Rough figures, taken from calculations and perturbed at random

approximate HSE gives the complex formed by a C dopant on an O site and a F interstitial defect in m-HfO2 (remark: C_O–F_i can rearrange into a lower defect; F_i can rearrange into a lower defect) a binding energy Eb for C_O[-2] + F_i[-1] ⇌ (C_O-F_i)[-3] (energy released on pairing) of -0.03 eV.